Calculated results with some random noise added

wurtzite zinc oxide, H–Cu complex (H_i–Cu_Zn) | approximate HSE | binding energy (positive if they attract) (Cu_Zn(0) + H_i(+1) → Cu_Zn–H_i(+1)): 0.49 eV
HfO2 (space group Pca21), La on Hf's site next to Y on Hf's site | approximate HSE | binding energy (positive if they attract) (Fermi level at the conduction band's bottom): -0.26 eV
4H-SiC (space group P63mc), P on Si's site next to a vacancy of Si | approximate HSE (remark: P_Si–v_Si can rearrange into a lower defect; v_Si can rearrange into a lower defect) | binding energy (positive if they attract) (P_Si(+1) + v_Si(-2) → P_Si–v_Si(-1)): 1.57 eV
Si2N2O (space group Cmc21), B on Si's site next to O on N's site | approximate HSE | binding energy (positive if they attract) (Fermi level at the valence band's top): 0.62 eV